Al0.0625Ga0.9375As0.1875Sb0.8125/InAlAs (In fraction 0.5) heterostructure on a (001) InP substrate by ML-HSE06+SOC (remark: this method failed a lab check) => valence-band offset (Al0.0625Ga0.9375As0.1875Sb0.8125 minus In0.5Al0.5As) 1.0 eV
two-layer FeNbTe4 slab by ML-r2SCAN+rVV10 (remark: this method failed a lab check) => work of separation 0.36 J m⁻²
CuGa2AsSe2 (I-4m2) by ML-r2SCAN+rVV10 => direction-averaged coefficient of linear thermal expansion (CLTE) at 300 K 8 ppm/K
tetragonal MgBe2N2 (P-4m2) by ML-r2SCAN+D4 => formation enthalpy -1.1 eV/atom
orthorhombic Tb2ErAg4BiSe8 (Cmm2) by ML-r²SCAN (remark: without LO-TO splitting) => maximum zone-center phonon frequency (no LO-TO splitting) 190 cm⁻¹
hexagonal LaNbSi3 (P63/mmc) by ML-r²SCAN => electron-phonon resistivity at 300 K 42 micro-ohm cm
melt-quenched amorphous tantalum-tellurium (39 at.% Ta and 61 at.% Te) by ML-r2SCAN+rVV10 (remark: a learned potential made the glass) => material density 8.5 g/cm^3
MgAl4As4S (R3m) by ML-r2SCAN+rVV10, without spin-orbit coupling, averaged at 300 K, over all directions => average hole effective mass 0.8 m₀
orthorhombic SrZrSi (Cmcm), (100) surface plane by ML-r²SCAN => work function 2.9 eV
crystalline Sc3Au on amorphous ZrO2 with 7 O/nm² between them by ML-r²SCAN (remark: a learned potential made the glass; this method failed a lab check) => effective work function 3.5 eV
triclinic SrSi2In2O8 (P-1), (101) surface plane by ML-r2SCAN+rVV10 => ionization potential (IP) 6.5 eV
monoclinic Rh4InSn3 (Pm) by ML-r²SCAN => formation enthalpy -0.5 eV/atom
Fm-3m Al(110)/C2/m SrBi2O4(100) interface by ML-r2SCAN+rVV10 with HSE06 band edges (remark: this method failed a lab check) => ΦBn 0.5 eV
film of I4/mcm Pt3Ge(112) on Imm2 SrSi6N8(010) by ML-r2SCAN+rVV10 (remark: this method failed a lab check) => work of separation 2.5 J m⁻²
film of F-43m AlP(110) on P63/mmc MoSe2(0001), coincidence cell 2 by ML-r2SCAN+rVV10 (remark: this method failed a lab check) => work of separation 0.3 J m⁻²
melt-quenched amorphous Zr15.1Ti12.7Y6.5O65.6 by ML-r2SCAN with HSE06's shift (remark: a learned potential made the glass; this method failed a lab check) => estimated Tauc-plot optical bandgap 4.4 eV